La3NaSnO7 (P63), at 300 K; ML-DFT (r2SCAN); heat-capacity-weighted phonon–phonon linewidth in per cent of frequency: 2.95
USr$_2$Rb$_2$O$_6$ (C2/m); ML-DFT (r2SCAN); CB1–CB2 separation within the CBM spin channel: 0.19 eV
Sn$_2$TlKBr$_6$ (R3); ML-r2SCAN+rVV10; density of states effective mass for electrons: 2.54 mₑ
AuSbF$_2$ (P-1); ML-r2SCAN+rVV10; largest phonon band gap: 17 cm-1